README: all listed values are machine-learned estimates of what the stated method would give and should not be cited as calculations or measurements. Some random noise has been added.

Surrogate r2SCAN puts the interface segregation energy (lowest-energy interface site minus semiconductor bulk site) for an interface between Zr5Ge3 and SiGe(110) containing substitutional antimony on the Si site (remark: an idealized interface) at -1.2 eV.
For a system consisting of a monovacancy with three Mg substituted in its first shell in Si after capturing interstitial titanium, the surrogate HSE06 incremental binding energy (separate cluster and interstitial minus the combined complex, all neutral) is 2.1 eV.
For antimony occupying one Si site at the buried interface of Pt3In (relaxed from COD 9009698)-covered Si(100) (remark: an idealized interface), the surrogate r2SCAN interfacial segregation energy is -0.8 eV.
In this work, the impurity-modified work of separation for the Bi(0001)/YB6(111) interface after the addition of aluminum at a coverage of 0.86 ML (remark: this method has passed no lab check, and failed one on pairs that react) at the surrogate r2SCAN+rVV10 level is 1.0 J/m2.
This section concerns S on O's site next to Sr on Be's site in wurtzite BeO (P63mc), whose binding energy E_b (energy cost of separating the pair) for neutral defects in surrogate HSE06 is -0.28 eV.
In surrogate HSE06, the association energy for neutral pair from neutral constituents (positive if bound) associated with substitutional La adjacent to substitutional Li (La_{Ge}–Li_{Ge}) in diamond-cubic Ge (Fd-3m, No. 227) is 2.6 eV.
